{"compound": "PdS2 monolayer/NiSi2 (111) interface", "method": "ML-r2SCAN+rVV10", "unrelaxed work of separation [J/m²]": 1.06}
{"compound": "antimonene monolayer/Bi (01-12) interface", "method": "ML-r2SCAN+rVV10", "unrelaxed work of separation [J/m²]": 0.34}
{"compound": "monolayer MoSi2N4 on CoSi2(110)", "method": "ML-r2SCAN+rVV10", "unrelaxed work of separation [J/m²]": 0.34}
{"compound": "GaS monolayer/Pt (111) interface", "method": "ML-r2SCAN+rVV10", "unrelaxed work of separation [J/m²]": 0.82}
{"compound": "PbI2 monolayer/Td-WTe2 interface", "method": "ML-r2SCAN+rVV10", "unrelaxed work of separation [J/m²]": 0.19}
{"compound": "α-In2Se3 monolayer (octahedral In down)/Pb (111) interface", "method": "ML-r2SCAN+rVV10", "unrelaxed work of separation [J/m²]": 0.52}
{"compound": "Bi2Te3 monolayer/Bi (01-12) interface", "method": "ML-r2SCAN+rVV10", "unrelaxed work of separation [J/m²]": 0.35}
{"compound": "GaTe monolayer/Zn (10-10) interface", "method": "ML-r2SCAN+rVV10", "unrelaxed work of separation [J/m²]": 0.32}
{"compound": "PdS2 monolayer/RhTe2 interface", "method": "ML-r2SCAN+rVV10", "unrelaxed work of separation [J/m²]": 0.32}
{"compound": "antimonene monolayer/AuAl2 (111) interface", "method": "ML-r2SCAN+rVV10", "unrelaxed work of separation [J/m²]": 0.87}
{"compound": "monolayer SnS2 on W(100)", "method": "ML-r2SCAN+rVV10", "unrelaxed work of separation [J/m²]": 7.99}
{"compound": "SnS monolayer/NiSi2 (110) interface", "method": "ML-r2SCAN+rVV10", "unrelaxed work of separation [J/m²]": 0.62}
{"compound": "arsenene monolayer/Cu (100) interface", "method": "ML-r2SCAN+rVV10", "unrelaxed work of separation [J/m²]": 1.23}
{"compound": "ZrS2 monolayer/PdBi2 interface", "method": "ML-r2SCAN+rVV10", "unrelaxed work of separation [J/m²]": 0.47}
{"compound": "Bi2Te3 monolayer/Sn (100) interface", "method": "ML-r2SCAN+rVV10", "unrelaxed work of separation [J/m²]": 0.40}
{"compound": "WSi2N4 monolayer/WSi2 (110) interface", "method": "ML-r2SCAN+rVV10", "unrelaxed work of separation [J/m²]": 0.38}
{"compound": "GaTe monolayer/Pb (100) interface", "method": "ML-r2SCAN+rVV10", "unrelaxed work of separation [J/m²]": 0.28}
{"compound": "ZrS2 monolayer/Sb (0001) interface", "method": "ML-r2SCAN+rVV10", "unrelaxed work of separation [J/m²]": 0.28}
{"compound": "monolayer ZrSe2 on Fe(110)", "method": "ML-r2SCAN+rVV10", "unrelaxed work of separation [J/m²]": 1.62}
{"compound": "ZrS3 monolayer/graphite interface", "method": "ML-r2SCAN+rVV10", "unrelaxed work of separation [J/m²]": 0.32}
{"compound": "WSe2 monolayer/Ag (111) interface", "method": "ML-r2SCAN+rVV10", "unrelaxed work of separation [J/m²]": 0.64}
{"compound": "Bi2Se3 monolayer/Cu (110) interface", "method": "ML-r2SCAN+rVV10", "unrelaxed work of separation [J/m²]": 1.64}
{"compound": "BiOBr monolayer/Al (100) interface", "method": "ML-r2SCAN+rVV10", "unrelaxed work of separation [J/m²]": 0.26}
{"compound": "monolayer α-In2Se3 (octahedral In down) on Co(10-10)", "method": "ML-r2SCAN+rVV10", "unrelaxed work of separation [J/m²]": 3.11}
{"compound": "BiOI monolayer/In (001) interface", "method": "ML-r2SCAN+rVV10", "unrelaxed work of separation [J/m²]": 0.30}
{"compound": "GaS monolayer/Pb (111) interface", "method": "ML-r2SCAN+rVV10", "unrelaxed work of separation [J/m²]": 0.30}
{"compound": "monolayer HfS2 on WSi2(110)", "method": "ML-r2SCAN+rVV10", "unrelaxed work of separation [J/m²]": 0.80}
{"compound": "GeSe monolayer/HfSiS interface", "method": "ML-r2SCAN+rVV10", "unrelaxed work of separation [J/m²]": 0.36}
{"compound": "GeS monolayer/Ti2CCl2 interface", "method": "ML-r2SCAN+rVV10", "unrelaxed work of separation [J/m²]": 0.25}
{"compound": "BiOI monolayer/CoSi2 (110) interface", "method": "ML-r2SCAN+rVV10", "unrelaxed work of separation [J/m²]": 0.32}
{"compound": "WS2 monolayer/Ir (110) interface", "method": "ML-r2SCAN+rVV10", "unrelaxed work of separation [J/m²]": 1.76}
{"compound": "HfS2 monolayer/NiSi2 (110) interface", "method": "ML-r2SCAN+rVV10", "unrelaxed work of separation [J/m²]": 0.36}